Output of a DFT surrogate for known or invented materials (not simulated directly).

At the ML-r²SCAN+rVV10 level, amorphous Hf-Mg-Zr-O-N (cation ratio Hf:Mg:Zr = 60:35:5, N/(N+O) = 0.5) (remark: a learned potential made the glass) shows a density ρ of 7.8 g/cm3.
According to ML-DFT (r2SCAN), amorphous Fe–Ge–B (72 at.% Fe, 4 at.% Ge and 24 at.% B) (remark: a learned potential made the glass) has a density ρ of 7.3 g/cm3.
According to ML-r²SCAN+rVV10, amorphous C81Ba19 oxide (remark: a learned potential made the glass) has a density ρ of 3.6 g/cm3.
At the ML-DFT (r2SCAN) level, amorphous Ti40Fe52N8 (remark: a learned potential made the glass) shows a density ρ of 6.1 g/cm3.